Rough figures, taken from calculations and perturbed at random

monoclinic HfO2, pair made of Ba at the Hf position and Al at the Hf position | approximate HSE06 (remark: the host may rearrange around Al_Hf–Ba_Hf(0); the host may rearrange around Al_Hf–Ba_Hf(-1)) | (0/-) level's depth below the conduction band minimum 4.45 eV
4H-SiC (space group P63mc), Ti on Si's site next to interstitial C | approximate HSE06 | (2+/0) level's depth below the conduction band minimum 1.77 eV
AlN, pair made of a missing Al atom and C at the N position | approximate HSE06 (remark: C_N–v_Al(+2) can rearrange into a lower defect; C_N–v_Al(+2) may not be converged; C_N–v_Al can rearrange into a lower defect) | (2+/2-) level's depth below the conduction band minimum 3.48 eV
HfZrO4 (space group Pc), Ta on Hf's site next to Y on Hf's site, an ordered alloy | approximate HSE06 (remark: some electrons of Ta_Hf–Y_Hf(-4) may be the host's own; some electrons of Ta_Hf–Y_Hf(-5) may be the host's own; Ta_Hf–Y_Hf(-5) may not be converged) | (4-/5-) level's depth below the conduction band minimum 0.31 eV